Surrogate-model predictions

Q: What does ML-estimated r2SCAN+rVV10 give for P-3m1 Ag2F(10-10) on I4/mcm Ir3Si(001)?
A: The ideal work of separation (W_sep) is 2.07 J m-2.

Q: What does ML-estimated r2SCAN+rVV10 give for LuPd(100) on top of BaWO4(112) (remark: this method failed a lab check: work of separation)?
A: The ideal work of separation (W_sep) is 1.42 J m-2.

Task: estimate the ML-estimated r2SCAN+rVV10 result for Nb2GaC(0001) on top of SrMg2Sb2(0001) (remark: this method failed a lab check: work of separation).
Answer: ideal work of separation (W_sep) 2.2 J m-2

Q: What does ML-estimated r2SCAN+rVV10 give for Pm-3m MgAu(100) on Fm-3m TiC(100)?
A: The ideal work of separation (W_sep) is 1.88 J m-2.

Task: estimate the ML-estimated r2SCAN+rVV10 result for β-Co(100) on top of WN(0001).
Answer: ideal work of separation (W_sep) 6.23 J m-2

Q: What does ML-estimated r2SCAN+rVV10 give for P63/mmc ScTe(10-10) on Fm-3m Ca(111)?
A: The ideal work of separation (W_sep) is 0.92 J m-2.

Q: What does ML-estimated r2SCAN+rVV10 give for Pb3O4(100) on top of CaF2(110)?
A: The ideal work of separation (W_sep) is 0.67 J m-2.

Q: What does ML-estimated r2SCAN+rVV10 give for MoSi2(001) on top of BaGeF6(10-10) (remark: this method failed a lab check: work of separation)?
A: The ideal work of separation (W_sep) is 0.76 J m-2.

Q: What does ML-estimated r2SCAN+rVV10 give for cubic TaN(100) on top of TiW(100) [bcc (100)]?
A: The ideal work of separation (W_sep) is 5.64 J m-2.

Q: What does ML-estimated r2SCAN+rVV10 give for AuSn(10-11) on top of BaHBr(001) (remark: this method failed a lab check: work of separation)?
A: The ideal work of separation (W_sep) is 0.38 J m-2.

Q: What does ML-estimated r2SCAN+rVV10 give for R-3m SrSn2As2(0001) on Pm-3m FeRh(110)?
A: The ideal work of separation (W_sep) is 1.43 J m-2.

Q: What does ML-estimated r2SCAN+rVV10 give for Cmcm YGe(111) on P63/mmc Nb2AlC(10-10)?
A: The ideal work of separation (W_sep) is 1.78 J m-2.

Q: What does ML-estimated r2SCAN+rVV10 give for YNi2(111) on top of K3As(0001) (remark: this method failed a lab check: work of separation)?
A: The ideal work of separation (W_sep) is 1 J m-2.

Q: What does ML-estimated r2SCAN+rVV10 give for Fm-3m Pt(110) on Pbcn FeAl3Si2(001)?
A: The ideal work of separation (W_sep) is 5.76 J m-2.

Q: What does ML-estimated r2SCAN+rVV10 give for LuS(100) on top of LaCuO2(01-12) (remark: this method failed a lab check: work of separation)?
A: The ideal work of separation (W_sep) is 1.29 J m-2.

Q: What does ML-estimated r2SCAN+rVV10 give for AuZn(110) on top of orthorhombic BiVO4(010) (remark: this method failed a lab check: work of separation)?
A: The ideal work of separation (W_sep) is 0.81 J m-2.